Estimates, from a fitted model

# ML-estimated bulk modulus [gigapascals]; ML-estimated thermal conductivity [W m⁻¹ K⁻¹]; ML-estimated volume per atom [Å³]; ML-estimated Debye temperature [K]
K3CdGaSnF12 = 41.1, 1.45, 15.08, 285
Br7P3 = 8.5, 1.18, 31.9, 127
HoSbPd = 98, 2.68, 22.8, 269
KCaF3 (Pm-3m) = 50, 4.36, 16.84, 419
Bi2SeCl = 39.2, 0.74, 29.9, 139
Co3(TaS4)2 = 39.4, 3.02, 17.75, 279
CS = 4.15, 7.1, 24.1, 137
RbZnCl3 = 15.6, 0.72, 28.2, 174
Mo2TiRuO2 = 249, 6.8, 12.14, 451
Ca2Tb = 23.2, 15.5, 39.8, 194
Mg0.01Co2.99P2O8 = 76, 3.43, 11.78, 450
H2WNiO5 (C2/c) = 97, 2.88, 9.74, 415
Al6NiBi2 = 67, 20.6, 20.6, 268
Ni0.46Co1.54B = 260, 23.6, 8.75, 567
EuYO3 = 146, 4.54, 14.49, 421
Fe2Ir2O7 (Fd-3m) = 253, 22.7, 10.44, 453
Te4PrI = 29.3, 0.76, 35.0, 155
Pt0.96Co0.04 = 290, 52, 14.97, 242
CaGeI = 23.9, 1.72, 30.7, 197
LiC3 = 59, 23.9, 10.05, 570
KAs2Ru2 = 44.1, 12.3, 20.9, 226
PbBi1.9In0.1Te4 (R-3m) = 37.3, 0.91, 33.3, 154
Dy2AgNO6 = 110, 1.13, 12.67, 304
CrPC5O7 = 25.4, 5.2, 16.15, 319
Ca0.1Eu0.9Pd3B0.32 = 131, 18.7, 16.83, 230
Na2PbMnV2O8 = 68, 1.47, 13.49, 354
Cl6PtSn2 = 18.9, 0.96, 26.8, 147
Au0.12Pd0.88Te2 = 62, 14.8, 24.3, 207
Zn(ClO3)2 = 20.9, 1.63, 14.31, 272
Tl2.01SiH0.3O4.43F1.7 = 85, 1.75, 12.86, 275
NdFeAsO0.8F0.2 = 97, 2.73, 17.01, 312
Ga6Ge = 59, 33.3, 19.14, 245